Surrogate-model predictions

Task: estimate the surrogate r²SCAN+rVV10 result for Cmc21 Ge2ON2(010) on Fm-3m Ar(110).
Answer: work of separation 0.14 J/m²

Q: What does surrogate r²SCAN+rVV10 give for hexagonal CdS(11-20) with a tetragonal NbTe4(100) overlayer (remark: this method failed a lab check: work of separation)?
A: The work of separation is 0.43 J/m².

Q: What does surrogate r²SCAN+rVV10 give for tetragonal AgGaSe2(101) with a cubic InAs(110) overlayer?
A: The work of separation is 0.58 J/m².

Q: What does surrogate r²SCAN+rVV10 give for P6/mmm LaCu2(10-11) on P21/c LaTaO4(100) (remark: this method failed a lab check: work of separation)?
A: The work of separation is 1.27 J/m².

Task: estimate the surrogate r²SCAN+rVV10 result for rhombohedral AgScO2(11-20) with a rhombohedral MgCN2(01-12) overlayer.
Answer: work of separation 1.12 J/m²

Task: estimate the surrogate r²SCAN+rVV10 result for orthorhombic SnS(100) with a rutile-type IrO2(110) overlayer (remark: this method failed a lab check: work of separation).
Answer: work of separation 1.47 J/m²

Task: estimate the surrogate r²SCAN+rVV10 result for trigonal CaCd2P2(0001) with a B2 ThTe(110) overlayer (remark: this method failed a lab check: work of separation).
Answer: work of separation 1.25 J/m²

Task: estimate the surrogate r²SCAN+rVV10 result for orthorhombic Ti6Ge5(110) with a cubic ZrMo2(111) overlayer.
Answer: work of separation 4.48 J/m²